At the ML-DFT (PBEsol) level, LuMo6Pb3Si2 (P4_2/nbc) shows a resistivity at 300 K of 49 μΩ cm. At the ML-r2SCAN meta-GGA level, C2Ti3Tl (P6_3/mmc) shows a resistivity at 300 K of 15.0 μΩ cm. At the ML-r2SCAN meta-GGA level, InZn2 (Cmcm) shows a resistivity at 300 K of 8.8 μΩ cm. According to ML-r2SCAN meta-GGA, Al14Pd17Sr7Te2 (Pnma) has a resistivity at 300 K of 46 μΩ cm. At the ML-r2SCAN meta-GGA level, Zr3Sn2Te (P63/mmc) shows a resistivity at 300 K of 42.0 μΩ cm. At the ML-r2SCAN meta-GGA level, Ca3Mo2Si3 (Cmcm) shows a resistivity at 300 K of 105 μΩ cm. At the ML-r2SCAN meta-GGA level, Ca2CuGa2 (C2/m) shows a resistivity at 300 K of 40.8 μΩ cm. At the ML-r2SCAN meta-GGA level, TiSi (Cmcm) shows a resistivity at 300 K of 17.9 μΩ cm. At the ML-r2SCAN meta-GGA level, Br4Nd2Ni2SY5 (Fmmm) shows a resistivity at 300 K of 142 μΩ cm. At the ML-r2SCAN meta-GGA level, Ge5Ru9Y4 (R-3m) shows a resistivity at 300 K of 117 μΩ cm. At the ML-r2SCAN meta-GGA level, Ti2Cu4N5 (C2/m) shows a resistivity at 300 K of 64 μΩ cm. At the ML-r2SCAN meta-GGA level, Pd2ScSi2 (I4/mmm) shows a resistivity at 300 K of 16.9 μΩ cm. According to ML-r2SCAN meta-GGA, NiPt2Se4 (Fd-3m) has a resistivity at 300 K of 55 μΩ cm. According to ML-r2SCAN meta-GGA, Ag6F12Si (R-3) has a resistivity at 300 K of 168 μΩ cm. According to ML-r2SCAN meta-GGA, Co3Pt6Y2Zn8 (R-3m) has a resistivity at 300 K of 30.3 μΩ cm. According to ML-PBEsol with spin–orbit coupling, In5La6Y (Cm) has a resistivity at 300 K of 139 μΩ cm. According to ML-r2SCAN meta-GGA, AlTa8 (R-3) has a resistivity at 300 K of 82 μΩ cm. At the ML-r2SCAN meta-GGA level, AlMoP (Cmcm) shows a resistivity at 300 K of 36.8 μΩ cm. At the ML-r2SCAN meta-GGA level, CaMg2Pd (Cmcm) shows a resistivity at 300 K of 12.6 μΩ cm. At the ML-r2SCAN meta-GGA level, Ga6In16Pb3Sr6Tb6Te3 (Cmmm) shows a resistivity at 300 K of 53 μΩ cm. According to ML-r2SCAN meta-GGA, Ru2Te2Y5 (Cmce) has a resistivity at 300 K of 165 μΩ cm. According to ML-r2SCAN meta-GGA, AlO2V3 (P4/mmm) has a resistivity at 300 K of 43.3 μΩ cm. According to ML-r2SCAN meta-GGA, Os3Rh (P4/mmm) has a resistivity at 300 K of 7.1 μΩ cm. At the ML-DFT (PBEsol) level, MnRh (P4/mmm) shows a resistivity at 300 K of 12.2 μΩ cm. At the ML-r2SCAN meta-GGA level, Cd3Pd2Sn6Sr2 (P6_3/mmc) shows a resistivity at 300 K of 43.1 μΩ cm. According to ML-PBEsol with spin–orbit coupling, OsSnZr2 (P4/mmm) has a resistivity at 300 K of 38.1 μΩ cm. According to ML-r2SCAN meta-GGA, Al7Pt3 (Im-3m) has a resistivity at 300 K of 15.0 μΩ cm. At the ML-DFT (PBEsol) level, MgNaO3TaTi2Zr2 (R3m) shows a resistivity at 300 K of 61 μΩ cm. At the ML-r2SCAN meta-GGA level, C6Sc8Ti (R-3) shows a resistivity at 300 K of 51 μΩ cm. At the ML-r2SCAN meta-GGA level, CuGa3Nd3 (C2/m) shows a resistivity at 300 K of 136 μΩ cm. At the ML-PBEsol with spin–orbit coupling level, Pt3AgP (C2/m) shows a resistivity at 300 K of 26.2 μΩ cm. According to ML-r2SCAN meta-GGA, Ga2Zr (I4_1/amd) has a resistivity at 300 K of 20.7 μΩ cm.